WSr2O4S in I41md, no. 109
functional: ML-r2SCANh
static permittivity: 13.7

ErLaS3 in P63cm
functional: ML-r2SCANh
static permittivity: 15.1

FeCo2O4 in P31
functional: ML-r2SCAN+U and HSE06
static permittivity: 11.7

LiYbO2 in I41/amd
functional: ML-r2SCAN and PBEsol+U
static permittivity: 20.3

Pb2Cs2Se3 in I213, no. 199
functional: ML-r2SCAN and r2SCAN+rVV10
static permittivity: 11.3

TiFeLi2O4 in Cm, no. 8
functional: ML-r2SCAN+U and HSE06
static permittivity: 30.3

Sc2CdO4 in Fd-3m, no. 227
functional: ML-r2SCAN+U and HSE06
static permittivity: 14.4

TiHf2N4 in Pnma, no. 62
functional: ML-r²SCAN
static permittivity: 49.2

MoAc2O6 in I41/acd, no. 142
functional: ML-r2SCAN+U, with HSE06's ε∞
static permittivity: 14.6

Cs4TiO4 (cesium orthotitanate) in P42/nmc, no. 137
functional: ML-r2SCAN, with HSE06's ε∞
static permittivity: 10.4

Cs2CrO4 (cesium chromate) in Pnma, no. 62
functional: ML-r²SCAN
static permittivity: 7.1

Y4Co2CuO10 in P21/c, no. 14
functional: ML-r2SCAN and HSE06
static permittivity: 17.8